Predictions of a model fitted to DFT for known or invented materials

With ML-r2SCAN meta-GGA, we obtain for amorphous Si68Y17Ta8Ti7 oxide (remark: a learned potential made the glass) a formation energy per atom of -3.07 eV atom⁻¹. Calculations on LiTl (110) on top of SiO2 (101) (I-42d) with ML-r2SCAN+rVV10 with HSE06 band edges (remark: this method failed a lab check) yield an electron barrier height of 2.40 eV. Calculations on amorphous 69.3HfO2-17Al2O3-13.7Nb2O5 (mol%) with ML-r2SCAN with HSE06's shift (remark: a learned potential made the glass; this method failed a lab check) yield a predicted Tauc optical gap of 4.39 eV. With ML-r2SCAN+rVV10 with HSE06 band edges, we obtain for the PbBrF (001)/LaRhO3 (100) heterojunction a valence band lineup (film measured from the substrate) of -1.54 eV. With ML-r2SCAN meta-GGA, we obtain for a-Si0.41Al0.36Sr0.23O1.32N0.18 (remark: a learned potential made the glass) a formation energy per atom of -2.87 eV atom⁻¹. Calculations on a H interstitial (H_i) in RhAsSe (P213) with an ML model of the study of a defect (r2SCAN+rVV10, against HSE06's band edges) (remark: further charges may be stable) yield an E_f(defect) at EF = (EV + EC)/2 for the most favorable chemical potentials of 1.61 eV. Calculations on Mo (110)/orthorhombic perovskite-type YAlO3 (010) with ML-r2SCAN+rVV10 with HSE06 band edges yield an electron barrier height of 3.52 eV. With ML-r2SCAN meta-GGA, we obtain for amorphous 32.3P2O5-49.6SiO2-18Na2O (mol%) (remark: a learned potential made the glass) an εs of 4.97. Calculations on the RuAl (110)/AlGaAs2 (100) [zincblende (110)] interface with ML-r2SCAN+rVV10 (remark: this method failed a lab check) yield a work of separation of 2.65 J/m2. With ML-r2SCAN meta-GGA, we obtain for the (103) surface of Be4CrSiB2 (I4/mcm) a surface energy of 1.67 J/m2. With ML-r2SCAN meta-GGA, we obtain for CaRu2SiC (Cmcm) a Drude plasma frequency of 3.56 eV. Calculations on Sc3(PO4)2 (I-43d) with ML-r2SCAN meta-GGA yield a clamped-ion dielectric permittivity ε(∞) of 4.43.